At the ML-r2SCAN+rVV10 level, Sr$_{2}$Cu$_{2}$FeO$_{2}$S$_{2}$ (space group P-1, triclinic) shows a ΔE$_{f}$ of -1.67 eV atom⁻¹.
At the ML-r2SCAN+rVV10 level, the AlO(OH) bilayer (remark: this method failed a lab check) shows a work of adhesion of 0.931 J/m².
According to ML-r²SCAN, Mn2Tc2C3 (space group P63/mmc) has a ΔE$_{f}$ of 0.02 eV atom⁻¹.
According to ML-r²SCAN, ZnO(10-10) with a ScH$_{2}$ overlayer has an interfacial energy γ of -3.56 J/m².